Properties predicted by machine learning for known or invented materials:

formula  space group  system  functional  average surface stress (fxx + fyy)/2 (positive in tension) [N/m]
chromium germanium carbide  R-3m  (11-20) facet  ML-r2SCAN meta-GGA  1.95
Cu4Ga9ZnLa4  Fmm2  (1 0 1) facet  ML-r2SCAN meta-GGA  1.07
CuCr12Al2Si6  I-4  (1 0 0) facet  ML-r2SCAN meta-GGA  0.30
GaAg2La5  I4/mcm  (2 1 1) facet  ML-r2SCAN meta-GGA  0.54
BaNaAsO4  Pnma  (1 1 0) facet  ML-r2SCAN meta-GGA  0.16
Pd2MgBa2  P4/mbm  (2 0 1) facet  ML-r2SCAN meta-GGA  0.48
Ir2Ac3  R-3  (0001) facet  ML-r2SCAN meta-GGA  0.90
lutetium sulfide  C2/m  (1 3 1) facet  ML-r2SCAN meta-GGA  0.99
InTiPt2  Fm-3m  (1 1 0) facet  ML-r2SCAN meta-GGA  3.30
PdCr2CN  R3m  (10-17) facet  ML-r2SCAN meta-GGA  1.37
Re4Mn10Si3C2  Cmcm  (1 0 0) facet  ML-r2SCAN meta-GGA  1.70
ordered NiTi0.5Zr0.5  Fm-3m  (1 1 0) facet  ML-r2SCAN meta-GGA  2.73
PdHf4P  P4/mcc  (1 1 2) facet  ML-r2SCAN meta-GGA  1.68
Ni2Lu2Nb3  C2/m  (1 0 0) facet  ML-r2SCAN meta-GGA  1.37
Dy2BaS4  Pnma  (0 1 0) facet  ML-r2SCAN meta-GGA  0.27
neptunium trisulfide  Cmmm  (1 1 2) facet  ML-r2SCAN meta-GGA  0.30
NaCa3OsO6  R-3c  (01-12) surface  ML-r2SCAN meta-GGA  0.18
Zn3Fe6O  R-3m  (10-11) facet  ML-r2SCAN meta-GGA  1.11
Ag2SrSi2  I4/mmm  (1 1 0) facet  ML-r2SCAN meta-GGA  0.25
Fe3SnGe  R-3m  (01-12) surface  ML-r2SCAN meta-GGA  1.11
Ga2PtCoTe6  P-3m1  (10-10) facet  ML-r2SCAN meta-GGA  0.30
yttrium fluoride  Pm-3m  (2 2 1) facet  ML-r2SCAN meta-GGA  0.54
praseodymium borate  R-3c  (01-12) facet  ML-r2SCAN meta-GGA  0.77
VNb5  C2/m  (2 0 -1) facet  ML-r2SCAN meta-GGA  2.09
BiGa5P4  Pca21  (0 1 0) facet  ML-r2SCAN+rVV10  0.56
Fr  Im-3m  (100) surface  ML-r2SCAN meta-GGA  0.10
Ta2Nb  P6/mmm  (0001) facet  ML-r2SCAN meta-GGA  2.07
FeRbSb2O7  P21/c  (1 1 0) facet  ML-r2SCAN+U  0.63
VBa2O3  P-3m1  (01-15) facet  ML-r2SCAN+U  0.90
PbZnF6  R-3  (10-11) facet  ML-r2SCAN meta-GGA  -0.10
CdSr4O6  R-3c  (11-20) facet  ML-r2SCAN+U  0.42
Mn4VCdRuO9  P-1  (1-10) surface  ML-r2SCAN+U  0.77